Calculated results with some random noise added

According to approximate HSE06, Sc substituting for Hf paired with interstitial Li in monoclinic HfO2 (remark: some electrons of Sc_Hf–Li_i(-1) may be the host's own; at or just beyond a band edge in HSE06) has a position of the -1/-2 level above the VBM of 5.97 eV.